Approximate values from a learned model for materials that may not exist:

## Y6RhTe2 in P-62m, neutral Rh vacancy, Rh-rich
ML-DFT (r2SCAN) results
defect formation energy: 2.6 eV